- Cd3Ag6Sn3Se8S4 (#20): ML-r2SCAN meta-GGA mean κ_lat at 300 K with no phonon–isotope scattering (r2SCAN phonon BTE) 0.41 W/(m·K)
- AsOBr3 (P212121): ML-r2SCAN meta-GGA (remark: without LO-TO splitting) maximum zone-center phonon frequency (no LO-TO splitting) 711 1/cm
- IrCuAu (#129): ML-r2SCAN meta-GGA ωp 5.52 eV
- MgCr2N3 (P-3m1): ML-r2SCAN meta-GGA shear modulus G 167 GPa